Machine-learning estimates, not calculations

When η′-Cu6Sn5(001) deposited on fcc Ni(111) is calculated with surrogate r2SCAN+rVV10, the work of separation is 2.9 J m⁻².

When a film of Ti(0001) on TaC(001) is calculated with surrogate r2SCAN+rVV10 (remark: this method has passed no lab check, and failed one on pairs that react), the work of separation is 3.9 J m⁻².

We ran surrogate r2SCAN+rVV10 on cubic ScSb(100) deposited on B2 ErMg(100) and found that its work of separation is 1.9 J m⁻².

We ran surrogate r2SCAN+rVV10 on B2 HoRh(110) deposited on tetragonal BiOF(001) (remark: this method failed a lab check: work of separation) and found that its work of separation is 1.6 J m⁻².

When cubic Co2MnGa(110) deposited on B2 HoRh(110) is calculated with surrogate r2SCAN+rVV10, the work of separation is 3.4 J m⁻².

When α-MoGe2(100) deposited on cubic YZn(100) is calculated with surrogate r2SCAN+rVV10, the work of separation is 3.4 J m⁻².

We ran surrogate r2SCAN+rVV10 on cubic Ta3Al2C(100) deposited on δ-NbN(100) and found that its work of separation is 3.7 J m⁻².

We ran surrogate r2SCAN+rVV10 on orthorhombic NiGe(101) deposited on hexagonal Sm(0001) and found that its work of separation is 3.1 J m⁻².

We ran surrogate r2SCAN+rVV10 on Fd-3m LaRh2(111) on P-6m2 MoC(10-10) and found that its work of separation is 3.5 J m⁻².

We ran surrogate r2SCAN+rVV10 on orthorhombic Sr2SnS4(100) deposited on rhombohedral GeSb2Te4(0001) and found that its work of separation is 0.3 J m⁻².

When P42/mnm TaO2(100) on Pm-3m NiAl(110) is calculated with surrogate r2SCAN+rVV10, the work of separation is 1.2 J m⁻².

We ran surrogate r2SCAN+rVV10 on hexagonal Mg(0001) deposited on cubic TaIr3(110) and found that its work of separation is 4 J m⁻².